Estimated by a model fitted to DFT

Q: What does surrogate HSE06 give for a complex of I substituting for S and a single P atom replacing S at nearest-neighbour separation in molybdenite (MoS2) [P63/mmc]?
A: The complex binding energy, I_S(+1) + P_S(-1) → I_S–P_S(0) is 0.38 eV.

Task: estimate the ML-HSE06 result for the first-neighbour pair formed by the Zn-on-Si substitution and one Hf atom in place of a host Si atom in β-Si3N4.
Answer: binding energy (positive if they attract) (Hf_Si(0) + Zn_Si(-2) → Hf_Si–Zn_Si(-2)) 0.17 eV

Task: estimate the estimated HSE06 result for a single P atom replacing Hf as a nearest neighbour of Ti at a site normally held by Hf in Hf0.5Zr0.5O2 in hafnia's polar orthorhombic form, with Hf and Zr in alternate (001) planes.
Answer: energy lowering upon pairing, P_Hf(+1) + Ti_Hf(+1) → P_Hf–Ti_Hf(+2) 0.44 eV

Task: estimate the ML-HSE06 result for Ti at a Si site paired with a Li atom at an interstitial site in 4H-SiC [P63mc].
Answer: binding energy with pair and constituents neutral 1.26 eV

Task: estimate the surrogate HSE06 result for the Sb-on-Al substitution with Te substituting for O as its nearest neighbour in α-Al2O3.
Answer: energy released by the reaction Sb_Al(+2) + Te_O(0) → Sb_Al–Te_O(+2) 0.79 eV

Q: What does surrogate HSE06 give for the C_O-Lu_Hf pair in HfO2 [Pca21]?
A: The complex binding energy, C_O(0) + Lu_Hf(-1) → C_O–Lu_Hf(-1) is 0.11 eV.

Task: estimate the ML-estimated HSE06 result for a single La atom replacing C and H at an interstitial site on neighbouring sites in diamond (C).
Answer: equilibrium binding energy at the valence band's top 1.58 eV

Task: estimate the ML-predicted HSE06 result for a complex of a Fe atom occupying an Al site and a Cr_i interstitial in wurtzite AlN.
Answer: pair binding energy for a Fermi level at the conduction band's bottom 0.89 eV

Task: estimate the ML-predicted HSE06 result for a complex of the N_i defect and a vacancy on the Ge sublattice at nearest-neighbour separation in diamond-cubic Ge [Fd-3m].
Answer: binding energy (attraction positive) for v_Ge(-1) + N_i(+1) → v_Ge–N_i(0) 2.21 eV

Task: estimate the surrogate HSE06 result for the Sn_Ti-H_i pair in anatase TiO2.
Answer: pair binding energy at total charge +1 0.01 eV

Task: estimate the surrogate HSE06 result for B at a site normally held by Zr with the Ti-on-Zr substitution as its nearest neighbour in monoclinic ZrO2.
Answer: binding energy (positive if they attract) (B_Zr(+2) + Ti_Zr(+1) → B_Zr–Ti_Zr(+3)) 0.26 eV

Q: What does ML-HSE06 give for the Ca_Ga-W_Ga pair in alpha-GaN?
A: The complex binding energy for total charge +1 is 1.15 eV.

Q: What does ML-estimated HSE06 give for the Ga_Ge-Sn_Ge pair in quartz-type GeO2?
A: The binding energy for Ga_Ge(0) + Sn_Ge(0) → Ga_Ge–Sn_Ge(0) is 0.17 eV.

Task: estimate the ML-estimated HSE06 result for a nearest-neighbor pair of Ca on the Sn site and C in place of one O atom in tetragonal rutile SnO2.
Answer: fixed-charge binding energy for C_O(+2) + Ca_Sn(-2) → C_O–Ca_Sn(0) 2.34 eV

Task: estimate the ML-HSE06 result for the first-neighbour pair formed by Nb on the Ga sublattice and the F-on-O substitution in β-Ga2O3.
Answer: complex binding energy, F_O(+1) + Nb_Ga(+1) → F_O–Nb_Ga(+2) -0.54 eV

Task: estimate the ML-predicted HSE06 result for the Na_Si-Sn_Si pair in α-quartz SiO2 [P3221].
Answer: binding energy of the pair in charge state 0 0.86 eV

Q: What does ML-HSE06 give for the F_O-Cl_i pair in hafnon, HfSiO4?
A: The stabilization energy of the pair in F_O(+1) + Cl_i(0) → F_O–Cl_i(+1) is 0.71 eV.

Q: What does ML-predicted HSE06 give for the 1NN complex of Si at a site normally held by Zn with Cr at an interstitial site in zinc-blende ZnSe?
A: The reaction energy gain for Si_Zn(+2) + Cr_i(0) → Si_Zn–Cr_i(+2) is 0.36 eV.

Q: What does ML-predicted HSE06 give for the nearest-neighbour pair of the Ge_In substitutional defect and an interstitial F atom in InGaZnO4 [P2/m] (an ordered alloy)?
A: The binding energy (positive if they attract) (Ge_In(+1) + F_i(+1) → Ge_In–F_i(+2)) is -0.25 eV.

Task: estimate the surrogate HSE06 result for substitutional Sn on the W site directly beside an interstitial Ni atom in 2H-WSe2.
Answer: Fermi-level-dependent binding energy at the conduction band's bottom 0.37 eV

Q: What does ML-estimated HSE06 give for one La atom in place of a host Ce atom with a single Ca atom replacing Ce as its nearest neighbour in cubic CeO2?
A: The fixed-charge binding energy for Ca_Ce(-2) + La_Ce(-1) → Ca_Ce–La_Ce(-3) is -0.01 eV.

Q: What does ML-estimated HSE06 give for the Be_La-P_Al pair in rhombohedral LaAlO3?
A: The binding energy with the Fermi level at the valence band's top is 0.06 eV.

Task: estimate the ML-HSE06 result for one Cl atom in an interstitial position in the first coordination shell of C occupying one B site in h-BN.
Answer: equilibrium binding energy at mid-gap 0.99 eV

Task: estimate the estimated HSE06 result for substitutional Pd on the Si site immediately neighbouring O substituting for Si in silicon.
Answer: binding energy, neutral complex from neutral partners 1.98 eV